Estimates only: a machine-learned model predicted what each named method would give, and no value below is a calculation or measurement. Some random noise has been added.

For a film of Ir(001) on LiF(110) (rock salt structure) with 3.0 Cl atoms per square nanometre at the interface (remark: this method failed a lab check: a work of adhesion's change between two substrates), the relaxed work of separation at the surrogate r2SCAN+rVV10 level of theory is about 0.31 J/m2.
For the TiN(001)/Al-ended 211 MAX-type Ti2AlC(0001) interface after the addition of 7.2 atoms/nm² of H (remark: not checked against measurements), the relaxed work of adhesion expected from surrogate r2SCAN is 0.91 J/m2.
For the relaxed work of separation (impurity left on the energetically preferred surface) for the Zn(0001)/CrB-type NbB(111) interface after the addition of Ti at 8.5 atoms per nm² (remark: this method has passed no lab check, and failed one on pairs that react), the surrogate r2SCAN+rVV10 value is 2.88 J/m2.
Applied to the Ca(111)/TiSi(210) (FeB structure) interface with a sheet density of 4.1e14 Si atoms per cm² (remark: this method has passed no lab check, and failed one on pairs that react), surrogate r2SCAN+rVV10 gives the relaxed film-substrate work of separation as 1.6 J/m2.
Density functional theory with surrogate r2SCAN+rVV10 puts the separation energy per unit area (after relaxation, impurity kept on the side that minimizes the energy) for the La(111)-on-anti-rutile-type Ti2N(101) interface carrying 10.5 atoms/nm² of N (remark: this method has passed no lab check, and failed one on pairs that react) at 3.20 J/m2.
With surrogate r2SCAN+rVV10, the relaxed adhesion energy (work per area to split the interface, minimized over which surface keeps the impurity) for Cu(111) on Ti2N(111) (anti-rutile structure) with an amount of Zr equivalent to 0.45 ML trapped beneath the film (remark: this method has passed no lab check, and failed one on pairs that react) is 3.4 J/m².
The surrogate r2SCAN+rVV10 functional places the impurity-modified work of separation for Au(001) deposited over 10.5 atoms of C per square nanometre on tugarinovite-type MoO2(010) (remark: this method has passed no lab check, and failed one on pairs that react) at 0.3 J/m².
Surrogate r2SCAN+rVV10 predicts the relaxed separation work (lower of the values for leaving the impurity on the film or on the substrate) for the Pt(001)/tetragonal zirconia-type HfO2(101) junction incorporating 6.7e14 C atoms per square centimetre (remark: this method failed a lab check: a work of adhesion's change between two substrates) to be about 1.8 J/m².
What does surrogate r2SCAN+rVV10 give for the work of separation (relaxed separated slabs minus the joined interface, per unit area, with the impurity on its preferred side) of Cd(0001) on B-ended AlB2(0001) (aluminium diboride structure) with N at a dose of 1.1e15 cm^-2 trapped beneath the film (remark: this method has passed no lab check, and failed one on pairs that react)? 0.5 J/m2.
In the case of a film of Ag(111) on Ni2B(112) (CuAl2 structure) with Cl at an areal density of 2.8 nm^-2 at the interface (remark: this method has passed no lab check, and failed one on pairs that react), the interfacial work of separation (both surfaces relaxed, impurity retained by the one that binds it more strongly) from surrogate r2SCAN+rVV10 is about 1.4 J/m².
Checked the surrogate r2SCAN interfacial work of separation (both surfaces relaxed, impurity retained by the one that binds it more strongly) for the Ag(001)-on-Fe2P-type Pd2Si(11-21) interface carrying an amount of Ti equivalent to 1/2 ML (remark: not checked against measurements) and got 2.03 J/m2.
